## MnPdO3 (#148), 300 K
ML-r2SCAN+U results
median speed (heat carriers): 3.4 km/s